Estimates for ideal, clean interfaces

compound & functional & remark & result \\
\hline
rhombohedral LaAlO3(01-12) on B6O(01-12) & ML-estimated r2SCAN+rVV10 & - & work of separation (WoS) 2.64 J m-2 \\
Ta2Ni(110) on V2GaC(0001) & ML-estimated r2SCAN+rVV10 & - & work of separation (WoS) 5.64 J m-2 \\
Nb5Ge3(110) on polar orthorhombic ZrO2(110) & ML-estimated r2SCAN+rVV10 & this method failed a lab check: work of separation & work of separation (WoS) 2.21 J m-2 \\
Rh2O3(100) on CdO(100) & ML-estimated r2SCAN+rVV10 & - & work of separation (WoS) 1.68 J m-2 \\
Fe(110)/Li2CO3(001) (zabuyelite structure) interface & ML-estimated r2SCAN+rVV10 & this method failed a lab check: a work of adhesion's change between two substrates & interfacial cleavage energy 0.56 J m-2 \\
P63/mmc Ti2GaN(0001) on Im-3m Cs(111) & ML-estimated r2SCAN+rVV10 & - & work of separation (WoS) 0.9 J m-2 \\
tetragonal MoO2(100) on TiSi(210) & ML-estimated r2SCAN+rVV10 & - & work of separation (WoS) 1.9 J m-2 \\
VIr3(110) on Ta3AlC2(0001) & ML-estimated r2SCAN+rVV10 & - & work of separation (WoS) 6.32 J m-2 \\